Al host with F solute at T = 700 K / ML-r²SCAN / free energy of segregation to grain boundaries -0.74 eV
Ti host with Re solute at T = 900 K / ML-r²SCAN / free energy of segregation to grain boundaries -0.44 eV
Cl in Al at 900 K / ML-r²SCAN / free energy of segregation to grain boundaries -1.38 eV
Ir host with F solute at T = 450 K / ML-r²SCAN / free energy of segregation to grain boundaries -1.59 eV
Ir host with H solute at T = 650 K / ML-r²SCAN / free energy of segregation to grain boundaries -0.56 eV
S in Ir at 400 K / ML-r²SCAN / free energy of segregation to grain boundaries -1.93 eV
Ni host with P solute at T = 750 K / ML-r²SCAN / free energy of segregation to grain boundaries -1.02 eV
Ni host with S solute at T = 800 K / ML-r²SCAN / free energy of segregation to grain boundaries -1.20 eV